All values below are estimates from a machine-learned model of what the named method would give, not calculations or measurements. Some random noise has been added.

Using ML-estimated HSE06 hybrid DFT, we find that the E_b (energy cost of separating the pair) for neutral defects for a Cl(Ge)-Ag(i) pair in Ge is 1.9 eV.
Turning to the interface between Al(111) and CrB-type VB(101) containing an amount of chlorine equivalent to 1/3 ML (remark: this method has passed no lab check, and failed one on pairs that react), the ML-estimated r²SCAN+rVV10 interfacial work of separation (both surfaces relaxed, impurity retained by the one that binds it more strongly) amounts to 1.52 J m-2.
For reference, the ML-estimated r²SCAN+rVV10 relaxed separation energy per unit area for Os(0001)/C-ended tungsten carbide-type WC(0001) with a sheet density of 3.4e14 chlorine atoms per cm² between film and substrate (remark: this method has passed no lab check, and failed one on pairs that react) is about 2.1 J m-2.
The ML-estimated HSE06 hybrid DFT prediction for the E<sub>bind</sub> (neutral defects, positive = bound) of a Mn–P defect pair (Mn<sub>Ga</sub>–P<sub>O</sub>) in beta-gallium sesquioxide is 0.2 eV.
Within ML-estimated HSE06 hybrid DFT, the association energy (neutral pair from neutral constituents, positive means attraction) for the Hf–Co complex (Hf_i–Co_i) in zinc-blende SiGe (ordered alloy) comes to 1.2 eV.
ML-estimated HSE06 hybrid DFT total cluster binding energy for the Al3BV complex in elemental silicon (Si) (remark: all defects neutral): 3.8 eV.
For substitutional cadmium adjacent to substitutional sodium in diamond cubic silicon, we find the ML-estimated HSE06 hybrid DFT complex binding energy (neutral pair from neutral constituents, isolated defects minus complex) to be about 1.8 eV.
The segregation energy per atom (most stable interface position minus a position inside the semiconductor) for substitutional sulfur on the Si site at the boundary between Si(110) and a film of WGe2 (MoSi2 type) (remark: an idealized interface), according to ML-estimated r2SCAN meta-GGA, is -1.93 eV.
For a system consisting of Sn(100) on zircon-type ZrSiO4(100) with carbon at 1.38 monolayer coverage trapped beneath the film (remark: this method failed a lab check: a work of adhesion's change between two substrates), the ML-estimated r²SCAN+rVV10 relaxed film-substrate work of separation is about 0.2 J m-2.
For an interface holding sulfur at 6.9 atoms per nm² between Ir(111) and BaO-ended cubic perovskite-type BaSnO3(001) (remark: not checked against measurements), we find the ML-estimated r2SCAN meta-GGA relaxed interfacial work of separation to be 0.16 J m-2.
The ML-estimated r2SCAN meta-GGA value of the separation energy per unit area (after relaxation, impurity kept on the side that minimizes the energy) for the NiAl(110)-on-TiO2-ended cubic perovskite-type SrTiO3(001) interface carrying titanium at a dose of 5.5e14 cm^-2 (remark: not checked against measurements) is 1.96 J m-2.
The ML-estimated r2SCAN meta-GGA value of the relaxed work of separation (impurity left on the energetically preferred surface) for an overlayer of Cu(111) on Zr-ended aluminium diboride-type ZrB2(0001) with 4.9 carbon atoms per square nanometre at the buried interface (remark: not checked against measurements) is 3.5 J m-2.
The short answer is that the ML-estimated r²SCAN+rVV10 relaxed film-substrate work of separation for rock salt-type TiN(110) covered first with boron at 12.4 atoms per nm² and then with Ta(110) (remark: this method has passed no lab check, and failed one on pairs that react) is 3.9 J m-2.
ML-estimated HSE06 hybrid DFT predicts the interstitial trapping energy for the complex formed when interstitial copper joins a dopant-vacancy complex of composition Te4V in diamond-cubic Ge (remark: all defects neutral) to be 1.3 eV.
